{"compound": "K2MnP2O7", "space_group": "P-1", "method": "ML-r2SCAN+U", "remark": "without LO-TO splitting", "highest Γ-point phonon frequency [cm⁻¹]": 1183}
{"compound": "Nb3B2", "space_group": "P4/mbm", "method": "ML-r²SCAN", "remark": "without LO-TO splitting", "highest Γ-point phonon frequency [cm⁻¹]": 626}
{"compound": "Y2NiO4", "space_group": "I4/mmm", "method": "ML-PBEsol+U", "remark": "without LO-TO splitting", "highest Γ-point phonon frequency [cm⁻¹]": 701}
{"compound": "NaC3O3N3H3Cl", "space_group": "P63/mmc", "method": "ML-r²SCAN", "remark": "without LO-TO splitting", "highest Γ-point phonon frequency [cm⁻¹]": 3372}
{"compound": "Ta2Sn3As5Pd3N2", "space_group": "P4/nmm, no. 129", "method": "ML-r²SCAN", "remark": "without LO-TO splitting", "highest Γ-point phonon frequency [cm⁻¹]": 639}
{"compound": "GdPbCsF6", "space_group": "P3, no. 143", "method": "ML-PBE0", "remark": "without LO-TO splitting", "highest Γ-point phonon frequency [cm⁻¹]": 406}
{"compound": "Cu2MoS4", "space_group": "P-42m", "method": "ML-r2SCAN+rVV10", "remark": "without LO-TO splitting", "highest Γ-point phonon frequency [cm⁻¹]": 462}
{"compound": "InBa2O3Cl", "space_group": "P4/nmm, no. 129", "method": "ML-r²SCAN", "remark": "without LO-TO splitting", "highest Γ-point phonon frequency [cm⁻¹]": 594}
{"compound": "BOF", "space_group": "P4/nmm", "method": "ML-r2SCAN+rVV10", "remark": "without LO-TO splitting", "highest Γ-point phonon frequency [cm⁻¹]": 1416}
{"compound": "DyRb2Cs3O10", "space_group": "Cmc2_1, no. 36", "method": "ML-r²SCAN", "remark": "without LO-TO splitting", "highest Γ-point phonon frequency [cm⁻¹]": 1044}
{"compound": "Na3Ni2F7", "space_group": "R3", "method": "ML-r2SCAN+U", "remark": "without LO-TO splitting", "highest Γ-point phonon frequency [cm⁻¹]": 491}
{"compound": "ErCu3O2(AsO3)2Cl", "space_group": "Pmmn", "method": "ML-r²SCAN", "remark": "without LO-TO splitting", "highest Γ-point phonon frequency [cm⁻¹]": 872}
{"compound": "SrMnAlF7", "space_group": "C2/c", "method": "ML-r2SCAN+U", "remark": "without LO-TO splitting", "highest Γ-point phonon frequency [cm⁻¹]": 658}
{"compound": "AlCrMoF11", "space_group": "P2/m", "method": "ML-r2SCAN+U+rVV10", "remark": "without LO-TO splitting", "highest Γ-point phonon frequency [cm⁻¹]": 781}
{"compound": "GaYTl2Cl6", "space_group": "R-3, no. 148", "method": "ML-r2SCAN+rVV10", "remark": "without LO-TO splitting", "highest Γ-point phonon frequency [cm⁻¹]": 275}
{"compound": "Ni6ZrHf", "space_group": "P6_3/mmc, no. 194", "method": "ML-r²SCAN", "remark": "without LO-TO splitting", "highest Γ-point phonon frequency [cm⁻¹]": 285}
{"compound": "K6BeBi4S2O14", "space_group": "P63mc", "method": "ML-r²SCAN", "remark": "without LO-TO splitting", "highest Γ-point phonon frequency [cm⁻¹]": 1191}
{"compound": "CrPrBaO4", "space_group": "Cmc2_1, no. 36", "method": "ML-r2SCAN+U", "remark": "without LO-TO splitting", "highest Γ-point phonon frequency [cm⁻¹]": 673}
{"compound": "Au3P11", "space_group": "Cm, no. 8", "method": "ML-r²SCAN", "remark": "without LO-TO splitting", "highest Γ-point phonon frequency [cm⁻¹]": 480}
{"compound": "CaAg7(P2O7)4", "space_group": "C2", "method": "ML-r²SCAN", "remark": "without LO-TO splitting", "highest Γ-point phonon frequency [cm⁻¹]": 1186}
{"compound": "U3TlO8", "space_group": "Amm2, no. 38", "method": "ML-r2SCAN+U", "remark": "without LO-TO splitting", "highest Γ-point phonon frequency [cm⁻¹]": 707}
{"compound": "MgCrO4", "space_group": "Cmcm", "method": "ML-r2SCAN+U", "remark": "without LO-TO splitting", "highest Γ-point phonon frequency [cm⁻¹]": 1015}
{"compound": "Bi4Sm3Sr8KO20", "space_group": "R3, no. 146", "method": "ML-r2SCAN+U", "remark": "without LO-TO splitting", "highest Γ-point phonon frequency [cm⁻¹]": 587}
{"compound": "In2BaSrN2", "space_group": "P4mm, no. 99", "method": "ML-r²SCAN", "remark": "without LO-TO splitting", "highest Γ-point phonon frequency [cm⁻¹]": 568}